Estimated by a model fitted to DFT

Compound & Symmetry & System & Method & Remark & Result \\
\hline
c-silicon & - & complex formed by a substitutional palladium atom and a substitutional beryllium atom & ML-predicted HSE & - & binding energy (positive if they attract) (Fermi level at mid-gap) 1.22 eV \\
4H-silicon carbide & No. 186 & complex formed by silicon-site magnesium and carbon-site boron & estimated HSE & shallow levels aren't counted & transition level above valence band (+1/0) 0.43 eV \\
h-BN & P63/mmc & F on N's site next to interstitial B & ML-estimated HSE & shallow levels aren't counted & transition level above valence band (+1/0) 2.79 eV \\
zinc-blende ZnSe & - & tantalum interstitial migration, q=+1 & ML-HSE & - & migration barrier 1.19 eV \\